* film of CuZn(110) on fluorite-type BaF2(110): ML-r²SCAN+rVV10 with HSE06 band edges electron barrier 3.69 eV
* Cl3Sc (P-3m1, trigonal): ML-r²SCAN+rVV10 predicted band gap 3.89 eV
* Al0.79Ca0.21O0.865N0.353 glass: an ML model of a learned potential density 3.06 g/cm³
* Cu3Ni3Se8 (R-3m): ML-r²SCAN phonon-limited resistivity at 300 K 58 μΩ cm